ML estimates for known or invented materials (not calculations).

| Compound | Symmetry | Method | States at Fermi level [per eV per atom] |
|---|---|---|---|
| Co2In | No. 63 | ML-r2SCAN meta-GGA | 0.62 |
| Er5P4S | No. 72 | ML-r2SCAN meta-GGA | 0.163 |
| Ru2Pd3Sb5 | No. 14 | ML-r²SCAN+rVV10 | 0.405 |
| Pd8Sn2Ge | P4/mmm | ML-r2SCAN meta-GGA | 0.187 |
| Tb2Ni2Ag | No. 164 | ML-r2SCAN meta-GGA | 0.65 |
| YHf10B4MoC2 | No. 62 | ML-r2SCAN meta-GGA | 0.512 |
| Mg2CoSn2 | P21/m | ML-r2SCAN meta-GGA | 0.400 |
| Ba4IrAg3 | No. 25 | ML-r2SCAN meta-GGA | 0.62 |